# Neural-network predictions for real and hypothetical materials (not simulated directly)

ML-r2SCAN+rVV10 with HSE06 band edges run on NiAl (110) coating on NaF (110) (rock salt type) finished: ΦBn = 2.5 eV
ML-r2SCAN+rVV10 with HSE06 band edges run on Pd (001) coating on Cu2O (111) (cuprite type) finished: ΦBn = 1.2 eV
ML-r2SCAN+rVV10 with HSE06 band edges run on CuZn (110) coating on ZnWO4 (010) (wolframite type) finished: ΦBn = 0.7 eV
ML-r2SCAN+rVV10 with HSE06 band edges run on V (110) coating on WO3 (−101) (monoclinic tungsten trioxide type) finished: ΦBn = -0.1 eV